Surrogate-model predictions

Task: estimate the surrogate r2SCAN+rVV10 result for Pm-3m NdB6(111) on Pm-3m YbHg(111).
Answer: work of separation per unit area 1.6 J/m2

Q: What does surrogate r2SCAN+rVV10 give for a Cs$_2$GeF$_6$ (111)/ZrS$_2$ (0001) junction?
A: The work of separation per unit area is 0.18 J/m2.

Q: What does surrogate r2SCAN+rVV10 give for an InF$_3$ (10$\bar{1}$4)/Ba$_3$GeO (010) junction?
A: The work of separation per unit area is 1.87 J/m2.

Q: What does surrogate r2SCAN+rVV10 give for an Ag$_2$F (10$\bar{1}$0)/Ba$_2$ZnAs$_2$ (110) junction (remark: this method failed a lab check: work of separation)?
A: The work of separation per unit area is 1.63 J/m2.

Task: estimate the surrogate r2SCAN+rVV10 result for P-3m1 MgBe2N2(0001) on Fm-3m HgF2(111).
Answer: work of separation per unit area 1.6 J/m2

Task: estimate the surrogate r2SCAN+rVV10 result for a RhTe (10$\bar{1}$0)/ThSe (100) junction.
Answer: work of separation per unit area 1.7 J/m2

Task: estimate the surrogate r2SCAN+rVV10 result for a NbSi$_2$ (10$\bar{1}$0)/Ta$_2$C (0001) junction.
Answer: work of separation per unit area 4.39 J/m2

Task: estimate the surrogate r2SCAN+rVV10 result for Re(0001) on TaN-ended Ta2N(10−11) (ε-Fe2N structure) (remark: this method has passed no lab check, and failed one on pairs that react).
Answer: interface separation energy 3.67 J/m2

Task: estimate the surrogate r2SCAN+rVV10 result for Ir (001) on N-terminated ε-Fe2N-structured Ta$_2$N (0001) (remark: this method has passed no lab check, and failed one on pairs that react).
Answer: interface separation energy 3.43 J/m2

Task: estimate the surrogate r2SCAN+rVV10 result for a Ca (110)/LiO (11$\bar{2}$0) junction (remark: this method failed a lab check: work of separation).
Answer: work of separation per unit area 3.8 J/m2

Task: estimate the surrogate r2SCAN+rVV10 result for an Os (0001)/Tb (0001) junction.
Answer: work of separation per unit area 4.18 J/m2

Task: estimate the surrogate r2SCAN+rVV10 result for a SrMg$_2$N$_2$ (0001)/hexagonal CdSe (10$\bar{1}$0) junction.
Answer: work of separation per unit area 0.73 J/m2

Q: What does surrogate r2SCAN+rVV10 give for a CoB (001)/KAuO$_2$ (011) junction (remark: this method failed a lab check: work of separation)?
A: The work of separation per unit area is 1.28 J/m2.

Q: What does surrogate r2SCAN+rVV10 give for Sc (0001) on rhombohedral MoB2-structured MoB$_2$ (01$\bar{1}$2) (remark: this method has passed no lab check, and failed one on pairs that react)?
A: The interface separation energy is 4.16 J/m2.

Q: What does surrogate r2SCAN+rVV10 give for a WSi$_2$ (001)/PbClF (001) junction (remark: this method failed a lab check: work of separation)?
A: The work of separation per unit area is 0.44 J/m2.

Task: estimate the surrogate r2SCAN+rVV10 result for a TaB (111)/TiAl$_3$ (101) junction.
Answer: work of separation per unit area 4.07 J/m2